1. Sr$_{3}$Au$_{2}$Zn$_{3}$ in Cmcm, orthorhombic: ML-DFT-r2SCAN ω$_{p}$ 3.25 eV
2. La$_{2}$FeCo$_{3}$Si$_{4}$ in C222, orthorhombic: ML-DFT-r2SCAN ħω_p (r²SCAN) 3.31 eV
3. ScPt in Pm-3m: ML-DFT-r2SCAN ω$_{p}$ 7.54 eV
4. Zn12Co10Ni3Ge8Rh2 in R-3m: ML-DFT-r2SCAN ω$_{p}$ 3.67 eV
5. Y$_{4}$SiSe$_{2}$ in Cmcm, orthorhombic: ML-r2SCAN+rVV10 ω$_{p}$ 2.16 eV
6. Ta$_{7}$Ti$_{7}$Al$_{19}$ in I4$_{1}$/acd, tetragonal: ML-DFT-r2SCAN ω$_{p}$ 2.12 eV
7. La$_{4}$RhGa$_{3}$ in Pmm2, orthorhombic: ML-DFT-r2SCAN ω$_{p}$ 2.50 eV
8. Ba$_{2}$Sr$_{8}$CaGeAu$_{12}$ in C2/m, monoclinic: ML-DFT-r2SCAN ω$_{p}$ 2.95 eV
9. VOS in C2/m, monoclinic: ML-r2SCAN+rVV10 ω$_{p}$ 1.55 eV
10. Na8Tc3NiPb4 in P4/mmm: ML-DFT-r2SCAN ω$_{p}$ 3.06 eV
11. CrSnPt in C2/m, monoclinic: ML-DFT-r2SCAN ω$_{p}$ 3.44 eV
12. TaAl$_{4}$BiRh$_{6}$ in P31m, trigonal: ML-r2SCAN, from the Fermi surface direction-averaged plasma frequency 3.34 eV
13. Ca$_{6}$GeN$_{4}$ in Cmcm, orthorhombic: ML-DFT-r2SCAN ω$_{p}$ 1.60 eV
14. Sc$_{4}$Sn$_{2}$Sb$_{3}$ in Cmcm, orthorhombic: ML-r2SCAN+rVV10 ω$_{p}$ 2.99 eV
15. WRe$_{8}$Ru in Amm2, orthorhombic: ML-DFT-r2SCAN ω$_{p}$ 5.76 eV
16. Mg$_{3}$Zn$_{2}$CuAg$_{8}$ in Pm, monoclinic: ML-DFT-r2SCAN ω$_{p}$ 7.40 eV
17. Zr$_{2}$TiIn$_{2}$ in C2/m, monoclinic: ML-DFT-r2SCAN ω$_{p}$ 2.01 eV
18. ordered Ti$_{2}$Ge$_{0.5}$Si$_{0.5}$N in P$\bar{6}$m2, hexagonal: ML-DFT-r2SCAN ω$_{p}$ 4.44 eV
19. La7YAl4InAg7 in P321: ML-DFT-r2SCAN ω$_{p}$ 2.04 eV
20. La$_{8}$Si$_{12}$Ni$_{3}$Pd$_{4}$Au$_{2}$ in Imm2, orthorhombic: ML-DFT-r2SCAN ω$_{p}$ 2.73 eV
21. GaCu2Al in P4/mmm: ML-DFT-r2SCAN ω$_{p}$ 7.75 eV
22. Y$_{8}$AlIn$_{7}$Pd$_{7}$Rh in P$\bar{6}$2m, hexagonal: ML-DFT-r2SCAN ω$_{p}$ 3.15 eV
23. Tb$_{10}$USb$_{7}$ in R$\bar{3}$m, rhombohedral: ML-r2SCAN+rVV10 ω$_{p}$ 2.00 eV
24. Sr$_{2}$La$_{6}$InRhN$_{5}$ in I$\bar{4}$2m, tetragonal: ML-r2SCAN+rVV10 ω$_{p}$ 2.10 eV
25. Y$_{2}$MnCo$_{12}$SbS$_{7}$ in P$\bar{6}$, hexagonal: ML-DFT-r2SCAN ω$_{p}$ 1.32 eV
26. NbPd$_{5}$Zn in P4/mmm, tetragonal: ML-DFT-r2SCAN ω$_{p}$ 3.65 eV
27. Ba$_{3}$Ti$_{3}$In$_{6}$PdRh$_{2}$ in P$\bar{1}$, triclinic: ML-DFT-r2SCAN ω$_{p}$ 1.88 eV
28. Ca$_{2}$PdPt in Fm$\bar{3}$m, cubic: ML-DFT-r2SCAN ω$_{p}$ 3.32 eV
29. MgTaSe$_{3}$ in C2/m, monoclinic: ML-DFT-r2SCAN ω$_{p}$ 2.01 eV
30. RhZnSn in R$\bar{3}$m, rhombohedral: ML-DFT-r2SCAN ω$_{p}$ 5.97 eV
31. Ir$_{4}$PdSn$_{5}$ in P4/mmm, tetragonal: ML-DFT-r2SCAN ω$_{p}$ 5.23 eV
32. La$_{2}$Pd$_{6}$B in P$\bar{3}$m1, trigonal: ML-DFT-r2SCAN ω$_{p}$ 3.64 eV